# ML estimates for possibly hypothetical materials

Q: What does ML-r2SCAN and r2SCAN+rVV10 give for SnZnSbP (I2$_{1}$2$_{1}$2$_{1}$)?
A: The static dielectric constant is 17.

Task: estimate the ML-r2SCANh result for SrLa2Re4O12 (Pm).
Answer: static dielectric constant 20

Q: What does ML-DFT-r2SCAN give for SnCaNiF$_{6}$ (P312)?
A: The static dielectric constant is 20.

Task: estimate the ML-DFT-r2SCAN result for WIn$_{2}$N$_{4}$ (Cmcm).
Answer: static dielectric constant 20

Q: What does ML-r2SCANh give for Zr$_{3}$La$_{4}$Si$_{6}$C$_{3}$O$_{30}$ (P2$_{1}$/c)?
A: The static dielectric constant is 11.

Task: estimate the ML-r2SCAN and HSE06 result for yttrium oxytungstate (Y$_{2}$WO$_{6}$) (P4$_{2}$/mnm).
Answer: static dielectric constant 28

Task: estimate the ML-DFT-r2SCAN result for Al$_{2}$GeO$_{5}$ (P4cc).
Answer: static dielectric constant 8

Q: What does ML-DFT-r2SCAN give for MoCd$_{2}$SrN$_{4}$ (Pmn2$_{1}$)?
A: The static dielectric constant is 13.

Task: estimate the ML-DFT-r2SCAN result for Ba4CdF10 (I4/m).
Answer: static dielectric constant 9

Task: estimate the ML-DFT-r2SCAN result for Ta$_{4}$SrO$_{11}$ (P6$_{3}$22).
Answer: static dielectric constant 41

Task: estimate the ML-DFT-r2SCAN result for double perovskite GdBa$_{2}$SbO$_{6}$.
Answer: static dielectric constant 24

Q: What does ML-PBE0 give for K$_{2}$MoO$_{7}$S (Cc)?
A: The static dielectric constant is 7.

Task: estimate the ML-r2SCAN and r2SCAN+rVV10 result for SrNdAgSeS2 (Cmcm).
Answer: static dielectric constant 15

Q: What does ML-r2SCAN and r2SCAN+rVV10 give for GaPO4 (Pnma)?
A: The static dielectric constant is 9.

Q: What does ML-DFT-r2SCAN give for BaGeB$_{2}$Se$_{6}$ (P1)?
A: The static dielectric constant is 12.

Task: estimate the ML-DFT-r2SCAN result for Cs6GaSb3 (P21/m).
Answer: static dielectric constant 13

Task: estimate the ML-r2SCAN and r2SCAN+rVV10 result for LaSr$_{4}$AsSe$_{4}$ (I4/m).
Answer: static dielectric constant 14

Q: What does ML-DFT-r2SCAN give for Pa$_{3}$BaRbO$_{9}$ (R$\bar{3}$m)?
A: The static dielectric constant is 20.

Q: What does ML-r2SCAN and r2SCAN+rVV10 give for YAg2SbSe4 (P2/m)?
A: The static dielectric constant is 83.

Task: estimate the ML-r2SCAN+U and HSE06 result for CoNi$_{7}$La$_{16}$O$_{32}$ (P2/m).
Answer: static dielectric constant 26

Q: What does ML-r2SCAN and r2SCAN+rVV10 give for ZrSb$_{2}$H$_{3}$F$_{15}$ (C2)?
A: The static dielectric constant is 6.5.

Task: estimate the ML-DFT-r2SCAN result for Ba$_{2}$BO$_{3}$Cl (C2).
Answer: static dielectric constant 10

Task: estimate the ML-DFT-HSE06 result for Ga3BN8O2 (Aea2).
Answer: static dielectric constant 6.3

Task: estimate the ML-DFT-r2SCAN result for NaBO2 (I-42d).
Answer: static dielectric constant 8